Calculated results with some random noise added

| Compound | System | Method | Charge-neutral pair binding energy [eV] |
|---|---|---|---|
| bixbyite In2O3 | Ga_In-V_In complex | approximate HSE06 | 0.26 |